Formula; Method; Remark; p-type barrier height [eV]
NbGe2 on SiGe(001); ML-r2SCAN with HSE06 band edges; this method failed a lab check; 0.35
Ta3Sn/AlGaN2(10-10) metal-semiconductor junction; ML-r2SCAN with HSE06 band edges; this method failed a lab check; 2.55